Estimates only: a machine-learned model predicted what each named method would give, and no value below is a calculation or measurement. Some random noise has been added.

With exchange and correlation described by ML-predicted hybrid DFT (HSE06), the E_b (neutral pair from neutral constituents, positive if bound) for F incorporated on the O sublattice paired with a Ru interstitial defect (F_O–Ru_i) in rutile (titanium(IV) oxide) is -0.2 eV.
The ML-predicted hybrid DFT (HSE06) functional places the binding energy of the complex for neutral pair from neutral constituents (isolated defects minus complex) for Cd on Sn's site next to Cl on O's site in rutile SnO2 (P42/mnm) at 3.3 eV.
Turning to Hf on a lattice site neighboring vanadium on a lattice site in diamond (C), the ML-predicted hybrid DFT (HSE06) binding energy (positive if they attract) (between neutral defects) amounts to 2.80 eV.
Density functional theory with ML-predicted DFT (r2SCAN) puts the interface segregation energy for an interstitial Au atom sitting between the Co film and the Si(100) surface (remark: an idealized interface) at about -2.11 eV.
The ML-predicted hybrid DFT (HSE06) binding energy (positive if they attract) (between neutral defects) for the cobalt-titanium pair (Co_i–Ti_Si) in 3C-carborundum (No. 216) is about 1.26 eV.
We report the ML-predicted r2SCAN+rVV10 work of separation (relaxed separated slabs minus the joined interface, per unit area, with the impurity on its preferred side) for Ga(010) in contact with W$_2$C(111) across an interface containing a sheet density of 1.2e15 Mn atoms per cm² (remark: this method has passed no lab check, and failed one on pairs that react) as 4.6 J/m^2.
In the ML-predicted DFT (r2SCAN) description of interstitial Ru at the interface that Si(100) forms with amorphous Ho$_2$Si$_2$O$_7$ (remark: an idealized interface; a learned potential made the glass), the segregation energy (final minus initial energy as the dopant leaves the semiconductor interior for the best interface site) is about -0.2 eV.
